## Ni₄Cu₃Zr₈Hf (space group P2₁/c, #14)
ML-DFT (r2SCAN) results
intrinsic resistivity at 300 K: 132 μΩ·cm

## PCuAl (space group P6̄2m, #189)
ML-DFT (r2SCAN) results
intrinsic resistivity at 300 K: 23 μΩ·cm

## YSr₃B₂₄ (space group Pmmm, #47)
ML-DFT (r2SCAN) results
intrinsic resistivity at 300 K: 14 μΩ·cm

## ZrPd2Ag (space group Fm-3m)
ML-DFT (r2SCAN) results
intrinsic resistivity at 300 K: 16 μΩ·cm

## Al₅Sn₄Sb₆Pd₅ (space group P4̄m2, #115)
ML-DFT (r2SCAN) results
intrinsic resistivity at 300 K: 32 μΩ·cm

## ErNi4B (space group P6/mmm)
ML-DFT (PBEsol) results
intrinsic resistivity at 300 K: 17 μΩ·cm

## YRh5P2 (space group Immm)
ML-DFT (r2SCAN) results
intrinsic resistivity at 300 K: 32 μΩ·cm

## Zr₃O₂ (space group Cmmm, #65)
ML-DFT (PBEsol) results
intrinsic resistivity at 300 K: 34 μΩ·cm

## Ir₂Be₄Rh₃ (space group C2, #5)
ML-DFT (r2SCAN) results
intrinsic resistivity at 300 K: 11 μΩ·cm

## Pt₅Pd₄Sm (space group P4/mmm, #123)
ML-DFT (r2SCAN) results
intrinsic resistivity at 300 K: 25 μΩ·cm

## Ta₂CSe (space group P4/nmm, #129)
ML-DFT (r2SCAN) results
intrinsic resistivity at 300 K: 38 μΩ·cm

## SnCu₄ (space group P4/nmm, #129)
ML-PBEsol + spin-orbit coupling results
intrinsic resistivity at 300 K: 7 μΩ·cm

## VTe₃ (space group Pm3̄m, #221)
ML-DFT (PBEsol) results
intrinsic resistivity at 300 K: 52 μΩ·cm

## Ba5Ta5Pb (space group P-6m2)
ML-PBEsol + spin-orbit coupling results
intrinsic resistivity at 300 K: 111 μΩ·cm

## Fe2BeSi (space group Fm-3m)
ML-DFT (r2SCAN) results
intrinsic resistivity at 300 K: 16 μΩ·cm

## ZnMnRu₂ (space group P3̄1m, #162)
ML-DFT (PBEsol) results
intrinsic resistivity at 300 K: 40 μΩ·cm

## SnCoLa₃ (space group C2/m, #12)
ML-DFT (PBEsol) results
intrinsic resistivity at 300 K: 203 μΩ·cm

## CrSc₃S (space group Pnma, #62)
ML-DFT (r2SCAN) results
intrinsic resistivity at 300 K: 157 μΩ·cm

## Mg4Pd5Be (space group Cmmm)
ML-DFT (r2SCAN) results
intrinsic resistivity at 300 K: 6 μΩ·cm

## Bi₆Ag₃Li₄Na₂ (space group P4̄m2, #115)
ML-DFT (r2SCAN) results
intrinsic resistivity at 300 K: 28 μΩ·cm

## Al₃Fe₅ (space group Cmmm, #65)
ML-DFT (r2SCAN) results
intrinsic resistivity at 300 K: 25 μΩ·cm

## Ru₄NiTa₂ (space group Pm3̄m, #221)
ML-PBEsol + spin-orbit coupling results
intrinsic resistivity at 300 K: 23 μΩ·cm

## AlTi₄Fe (space group F4̄3m, #216)
ML-DFT (r2SCAN) results
intrinsic resistivity at 300 K: 163 μΩ·cm

## Ti7Nb14Ga6Bi8 (space group P4mm)
ML-DFT (r2SCAN) results
intrinsic resistivity at 300 K: 80 μΩ·cm

## Fe₂Nb₆YB₁₀C (space group P1, #1)
ML-DFT (r2SCAN) results
intrinsic resistivity at 300 K: 67 μΩ·cm

## Ge₃ON (space group R3c, #161)
ML-DFT (r2SCAN) results
intrinsic resistivity at 300 K: 47 μΩ·cm

## SbHgTl (space group P6₃mc, #186)
ML-DFT (PBEsol) results
intrinsic resistivity at 300 K: 90 μΩ·cm

## CoY (space group Pnma, #62)
ML-DFT (r2SCAN) results
intrinsic resistivity at 300 K: 80 μΩ·cm

## Au₂InGe₂ (space group P4/nmm, #129)
ML-DFT (r2SCAN) results
intrinsic resistivity at 300 K: 32 μΩ·cm

## Sn₂Ba₃Ge₂ (space group Immm, #71)
ML-DFT (r2SCAN) results
intrinsic resistivity at 300 K: 86 μΩ·cm

## Co₂Fe₂Ge (space group P6̄m2, #187)
ML-DFT (r2SCAN) results
intrinsic resistivity at 300 K: 17 μΩ·cm

## Y₈P₄Se₃S (space group R3̄m, #166)
ML-DFT (r2SCAN) results
intrinsic resistivity at 300 K: 20 μΩ·cm